{"compound": "monoclinic C10H14MnO12", "space_group": "P2_1, No. 4", "method": "ML-HSE06", "high-frequency dielectric constant": 2.52}
{"compound": "Rb2HgO2(001) on a Co2AlSi2(01-11) substrate", "method": "ML-r2SCAN+rVV10", "remark": "this method failed a lab check", "work of separation [J m-2]": 0.38}
{"compound": "orthorhombic MgRu2La4", "space_group": "Fdd2, No. 43", "method": "ML-r2SCAN", "formation energy from the elements [eV per atom]": -0.23}
{"compound": "hexagonal Sc3SrAs3", "space_group": "P6_3/mmc, No. 194", "method": "ML-r2SCAN", "free-carrier plasma frequency [eV]": 1.95}
{"compound": "Eu/AlGaN2(0001) interface", "method": "ML-r2SCAN", "interfacial energy σ [J m-2]": 0.12}
{"compound": "SrCN2(01-12)/Cu2ZnGeS4(001) heterojunction", "method": "ML-r2SCAN+rVV10 with HSE06 band edges", "valence band offset of SrCN2 with respect to Cu2ZnGeS4 [eV]": -1.04}
{"compound": "triclinic Ag3CuNa3Ge3F19", "space_group": "P-1, No. 2", "method": "ML-r2SCAN", "formation energy from the elements [eV per atom]": -2.34}
{"compound": "Y(0001)/In2O3(110) (bixbyite type)", "method": "ML-r2SCAN+rVV10", "remark": "this method failed a lab check", "work of separation [J m-2]": 3.96}
{"compound": "amorphous Si77Al15Hf8 oxide", "method": "ML-r2SCAN+rVV10", "remark": "a learned potential made the glass", "energy of formation [eV per atom]": -3.03}
{"compound": "triclinic Bi2Al3Mg4P4", "space_group": "P-1, No. 2", "system": "aluminum interstitial migration, ion charge: 3, path: the easiest", "method": "ML-HSE06 on a learned potential's paths", "migration energy [eV]": 0.62}
{"compound": "Ru/diamond(110) interface", "method": "ML-r2SCAN with HSE06 band edges", "remark": "this method failed a lab check", "electron Schottky barrier [eV]": 4.31}
{"compound": "rhombohedral InSbO3", "space_group": "R-3, No. 148", "method": "ML-r2SCAN+U", "hole effective mass mp* [m₀]": 1.57}
{"compound": "non-crystalline SiTeSe (atomic ratio Si:Te:Se = 29:21:50)", "method": "ML-r2SCAN+D3", "remark": "a learned potential made the glass", "ΔEf [eV per atom]": -0.26}
{"compound": "cubic Cr4MnZnSe8", "space_group": "F-43m, No. 216", "method": "ML-r2SCAN", "r2SCAN electronic dielectric constant": 9.8}
{"compound": "orthorhombic SnTe", "space_group": "Pnma, No. 62", "system": "iron-on-tin substitution (Fe_{Sn})", "method": "ML-r2SCAN+rVV10 with HSE06 band edges", "remark": "further charges may be stable", "(0/-) defect level above the top of the valence band [eV]": 0.40}
{"compound": "LaIr2/AlN(0001) interface", "method": "ML-r2SCAN with HSE06 band edges", "remark": "this method failed a lab check", "electron Schottky barrier [eV]": 3.01}